Estimated by a model fitted to DFT

ML-HSE06 run on diamond cubic Si (Fd-3m), zinc at a silicon site beside a F_Si substitution finished: binding energy for all-neutral constituents = 3.26 eV